trigonal Ba2ZnH6 (barium zinc hydride) (space group P-3m1) was studied in ML-r2SCAN+rVV10, where its electron density of states mass equals 0.8 m_e.
Rb2Tl3NpS6 (space group C2/m) was studied in ML-r2SCAN+rVV10, where its electron density of states mass equals 10 m_e.
Within ML-r2SCAN+U, monoclinic MnTaW2O8 (manganese tantalum tungsten oxide) (space group P21) is found to have an electron density of states mass of 4 m_e.
rhombohedral Sr6CdHf(BO3)6 (space group R-3) was studied in ML-r2SCAN, where its electron density of states mass equals 0.6 m_e.
Within ML-r2SCAN+rVV10, orthorhombic CsCaBr3 (cesium calcium bromide) (space group Pnma) is found to have an electron density of states mass of 0.4 m_e.
monoclinic Cs2Sn2(NH3) (space group P21/c) was studied in ML-r2SCAN+rVV10, where its electron density of states mass equals 0.8 m_e.
Within ML-r2SCAN, tetragonal CuAlOS (space group P4/nmm) is found to have an electron density of states mass of 0.3 m_e.
Within ML-r2SCAN+U, rhombohedral FrRa2Pd2F9 (francium radium palladium fluoride) (space group R3m) is found to have an electron density of states mass of 10 m_e.
monoclinic C2H7N3S (space group P21/c) was studied in ML-r2SCAN+rVV10, where its electron density of states mass equals 5 m_e.
Within ML-r2SCAN, RbZn4(BO3)(PO4)2 (space group P21/m) is found to have an electron density of states mass of 0.5 m_e.
monoclinic Ca5PbSe6 (calcium lead selenide) (space group C2/m) was studied in ML-r2SCAN+rVV10, where its electron density of states mass equals 1.0 m_e.
Within ML-r2SCAN+rVV10, rhombohedral H37C22N3O8 (space group R32) is found to have an electron density of states mass of 10 m_e.
triclinic B19H15N2As (space group P-1) was studied in ML-r2SCAN+rVV10, where its electron density of states mass equals 7 m_e.
Within ML-r2SCAN, Yb2SeS3O11 (space group P21) is found to have an electron density of states mass of 18 m_e.
V2W4O17 (space group Pc) was studied in ML-r2SCAN, where its electron density of states mass equals 3 m_e.
Within ML-r2SCAN+U, orthorhombic Mg2Co3Pb2O10 (magnesium cobalt lead oxide) (space group Cmce) is found to have an electron density of states mass of 0.7 m_e.
triclinic C11H15NO3 (space group P-1) was studied in ML-r2SCAN+rVV10, where its electron density of states mass equals 7 m_e.
monoclinic CsAgHgCl4 (cesium silver mercury chloride) (space group P21/m) was studied in ML-r2SCAN+rVV10, where its electron density of states mass equals 0.5 m_e.
Zn2(AlO3)Br (space group R-3c) was studied in ML-r2SCAN, where its electron density of states mass equals 0.3 m_e.
monoclinic Rb3Ba2NpSe6 (rubidium barium neptunium selenide) (space group C2/m) was studied in ML-r2SCAN+rVV10, where its electron density of states mass equals 5 m_e.
Within ML-r2SCAN+rVV10, monoclinic Cs2Cd3I8 (cesium cadmium iodide) (space group Cm) is found to have an electron density of states mass of 0.4 m_e.
Within ML-r2SCAN, trigonal Ba2Ga2Sn2O9 (barium gallium tin oxide) (space group P3c1) is found to have an electron density of states mass of 0.3 m_e.
monoclinic B34H20 (space group C2) was studied in ML-r2SCAN+rVV10, where its electron density of states mass equals 4 m_e.
Within ML-r2SCAN+rVV10, AgSi2PSe6 (space group C2/c) is found to have an electron density of states mass of 1.8 m_e.
monoclinic K3Tb2HoP6S18 (space group P21/c) was studied in ML-r2SCAN, where its electron density of states mass equals 5 m_e.
Within ML-r2SCAN, monoclinic Li4BeO3 (lithium beryllium oxide) (space group Cc) is found to have an electron density of states mass of 0.7 m_e.
TiFe3Ag3P3PbO16 (space group P21) was studied in ML-r2SCAN+U, where its electron density of states mass equals 12 m_e.
Within ML-r2SCAN+rVV10, tetragonal Ba3GaSe4Cl (space group I4/mcm) is found to have an electron density of states mass of 0.6 m_e.
triclinic C28H28CuP14 (space group P-1) was studied in ML-r2SCAN+rVV10, where its electron density of states mass equals 7 m_e.
Within ML-r2SCAN+rVV10, rhombohedral K3Tl5Cl8 (potassium thallium chloride) (space group R-3m) is found to have an electron density of states mass of 0.8 m_e.
Within ML-r2SCAN+rVV10, monoclinic CsAgHfTe3 (cesium silver hafnium telluride) (space group P21/m) is found to have an electron density of states mass of 1.1 m_e.
Within ML-r2SCAN+U, triclinic CoInF6 (cobalt indium fluoride) (space group P-1) is found to have an electron density of states mass of 26 m_e.